Estimates from a network trained on simulations for possibly hypothetical materials (not first-principles results).

Calculations on the (001) surface of LuAcCo2C2 (P-4m2) with ML-RPBE yield an adsorption energy of OH by RPBE of -1.80 eV.
With ML-RPBE, we obtain for the Y3Mg3C(111) surface (No. 227) an adsorption energy of H by RPBE of -0.95 eV.